SmSI (R3̄m, no. 166) by ML-r²SCAN and r²SCAN+rVV10 => high-frequency dielectric constant 4.8
Y₃Ag₃Bi₄ (I4̄3d, no. 220) by ML-r²SCAN and r²SCAN+rVV10 => high-frequency dielectric constant 27
Ba₅Ra₅Sb₂P₂O₄ (P1̄, no. 2) by ML-r2SCAN => electronic contribution to the dielectric constant from r2SCAN 6.9
Al₂Cr₂InGaCo₂O₁₂ (R3, no. 146) by ML-HSE06 => high-frequency dielectric constant 4.6
SmAl(BO₃)₂ (C2, no. 5) by ML-PBE0 => high-frequency dielectric constant 2.9
Na₂AuAs (Cmcm, no. 63) by ML-r2SCAN => high-frequency dielectric constant 13
K4Ga2O3(O2)2 (Pnma) by ML-HSE06 => high-frequency dielectric constant 2.5
Tl₄ZrS₄ (P4̄2₁c, no. 114) by ML-r2SCAN => high-frequency dielectric constant 7.2